Within ML-r²SCAN+rVV10, InGa2AlSb4 (P-42m) is found to have a shear modulus of 29.9 GPa.